Surrogate-model predictions

monoclinic HfO2 in P21/c, 1NN complex of the P-on-O substitution with the Lu-on-Hf substitution / ML-HSE06 / E_B (neutral) 2.57 eV
4H-SiC, substitutional Al on the C sublattice next to Ti on the C site / estimated HSE06 / neutral binding energy 0.59 eV
silicon, B_Si-N_i complex / surrogate HSE06 / binding energy of the neutral pair 1.73 eV
α-quartz SiO2, As on O's site next to interstitial O / surrogate HSE06 / E_B (neutral) 3.85 eV
α-Al2O3, nearest-neighbor pair of interstitial Mn and substitutional N on the O sublattice / ML-estimated HSE06 / energy gain upon N_O(0) + Mn_i(+2) → N_O–Mn_i(+2) 1.81 eV